Q: What does ML-r2SCAN meta-GGA give for an Au3Al gate on Al2O3, with 2 interfacial O atoms per nm² (remark: a learned potential made the glass)?
A: The unrelaxed work of adhesion is 2.5 J/m^2.

Task: estimate the ML-r2SCAN+rVV10 with HSE06 band edges result for the YPO4(100) [I41/amd]/Ba2NF(0001) [R-3m] heterojunction.
Answer: band offset VBM(YPO4) − VBM(Ba2NF) -4.8 eV

Task: estimate the ML-r2SCAN meta-GGA result for Sr2Nd2FeTe4NO17 [I4mm, No. 107] (remark: without LO-TO splitting).
Answer: ω_max(Γ) 934 1/cm

Task: estimate the ML-r2SCAN meta-GGA result for Se3PbC [Cmcm, No. 63].
Answer: estimated energy band gap 0.7 eV

Q: What does ML-HSE06 hybrid DFT give for La3AgB3O13 [P-31c, No. 163]?
A: The optical permittivity ε_opt is 5.3.

Task: estimate the ML-r2SCAN meta-GGA result for Li2EuGeO4 [I-42m, No. 121].
Answer: shear modulus of elasticity 51 GPa

Q: What does an ML model of a learned potential give for melt-quenched amorphous MgO–Al2O3–SiO2 (60.8 mol% MgO, 17 mol% Al2O3, 22.2 mol% SiO2)?
A: The ρ is 2.8 g/cc.

Q: What does ML-r2SCAN with HSE06 band edges give for an aluminum-for-zinc substitution (AlZn) in wurtzite-derived Zn3WN4 (remark: further charges may be stable)?
A: The charge-state transition level (+/0) referenced to the VBM is 3.4 eV.

Q: What does ML-r2SCAN meta-GGA give for ordered ZrGa1.5Al0.5 [P63/mmc, No. 194]?
A: The Drude plasma energy ħΩ_p is 2.9 eV.

Q: What does ML-r2SCAN+rVV10 give for single-layer GaTe in contact with Hf(10-10)?
A: The rigid work of separation is 3.9 J/m^2.

Q: What does ML-r2SCAN+rVV10 give for bilayer Y2Te5 (remark: this method failed a lab check)?
A: The work of separation is 0.38 J/m^2.

Task: estimate the ML-r2SCAN+rVV10 result for LiPuCl6 [P-31m, No. 162].
Answer: estimated energy band gap 1.1 eV

Task: estimate the ML-r2SCAN+rVV10 result for a LaMg2(110) [Fd-3m]/Er(0001) [P63/mmc] junction (remark: this method failed a lab check).
Answer: work of separation 2.0 J/m^2

Q: What does ML-r2SCAN+rVV10 give for amorphous Y51Ni49 oxide (remark: a learned potential made the glass)?
A: The ρ is 5.4 g/cc.

Task: estimate the ML-r2SCAN meta-GGA result for a LuWN3(11-1) slab [C2/c, No. 15].
Answer: ionization potential 5.0 eV

Q: What does ML-RPBE give for a Nb15Fe2Ir3C20(2-1-11) slab [P-3, No. 147]?
A: The energy of hydrogen adsorption with the revised Perdew–Burke–Ernzerhof (RPBE) functional is -0.3 eV.

Q: What does ML-r2SCAN+rVV10 give for single-layer ZrNCl in contact with Ru(10-11)?
A: The rigid work of separation is 0.5 J/m^2.

Task: estimate the ML-RPBE result for the (11-20) surface of Ti6MnAs2 [P-62m].
Answer: E_ads of CO (RPBE) -2.7 eV

Q: What does ML-r2SCAN meta-GGA give for a CrB-type ScGa(011) slab?
A: The WF is 3.9 eV.

Task: estimate the ML-r2SCAN+rVV10 with HSE06 band edges result for CuPd(110) on top of KBr(001).
Answer: n-SBH 2.4 eV

Task: estimate the ML-optB86b-vdW result for Ta3Mn3Te4Se6S2 [I4/mmm, No. 139].
Answer: heat of formation -0.5 eV atom⁻¹

Q: What does ML-HSE06 with spin–orbit coupling give for the AlxGa1−xN (x = 0.5)/InxAl1−xN (x = 0.0625) heterojunction grown on GaN(0001) (remark: this method failed a lab check)?
A: The band offset CBM(In0.0625Al0.9375N) − CBM(Al0.5Ga0.5N) is 0.4 eV.

Q: What does an ML model of a dielectric-dependent hybrid with spin–orbit coupling give for the AgNbO3/La0.5Y0.5Al0.5Lu0.5O3 heterojunction grown on SrSnO3(001) (remark: this method failed a lab check)?
A: The band offset VBM(AgNbO3) − VBM(La0.5Y0.5Al0.5Lu0.5O3) is 0.6 eV.

Task: estimate the ML-r2SCAN meta-GGA result for amorphous Lu51N49 oxynitride with 55% N (remark: a learned potential made the glass).
Answer: dielectric constant κ (static) 14

Q: What does ML-r2SCANh give for a neutral O vacancy in Ti2Mn3Ag5O10 [P-1] (O-rich)?
A: The E_f is 3.2 eV.

Q: What does ML-r2SCAN with HSE06 band edges give for a RhSn2/β-Ga2O3(-201) stack (remark: this method failed a lab check)?
A: The n-SBH is 0.6 eV.

Task: estimate the ML-r2SCAN+rVV10 result for a GdSb(100) [Fm-3m]/ZnSnAs2(101) [I-42d] junction (remark: this method failed a lab check).
Answer: work of separation 0.8 J/m^2

Task: estimate the ML-r2SCAN meta-GGA result for amorphous SiO2/HfO2 with an oxide layer of 75% Rb and 25% Cs (remark: a learned potential made the glass; this method failed a lab check; the HfO2 is largely crystalline).
Answer: ΔV_T -2.19 V

Task: estimate the ML-r2SCAN meta-GGA result for YNiPd5Pt9 [P21].
Answer: shear modulus of elasticity 61 GPa

Task: estimate the ML-r2SCAN+U, without spin-orbit coupling, over all directions result for double perovskite La2NiMnO6 [P21/c, No. 14].
Answer: average electron effective mass 1.3 m₀

Task: estimate the ML-HSE06 hybrid DFT result for Te on Cs's site in Cs2CuNbTe4 [Fddd] (remark: further charges may be stable).
Answer: charge-state transition level (+/0) referenced to the VBM 0.6 eV

Task: estimate the ML-r2SCAN+U and HSE06 result for SrCo(PO4)2 [R-3].
Answer: optical permittivity ε_opt 4.3